Estimates, from a fitted model

Columns: ML-estimated Debye temperature Θ_D [K]; ML-estimated total thermal conductivity [W/(m K)]
In₂SiSe is 237 4.38
Zr₅Ge₄ (P6₃/mcm, hexagonal) is 383 10.4
NbAuSe₃ is 185 1.23
Sr₂CdSb₂ is 211 0.97
Al₅P₃Se₃ is 333 5.6
Pr₀.₉₈Sb₀.₈₁Te₁.₀₈₉Se₀.₁₂₁ (P4/nmm, tetragonal) is 220 8.4
SrRu₂ is 217 13.5
Mg₃Be is 485 92